Machine-learning estimates, not calculations

formula  method  ideal work of separation (W_sep) [J/m2]
Pm-3m TmAu(111) on Pmmn Cu3Al(001)  ML-r²SCAN+rVV10  2.67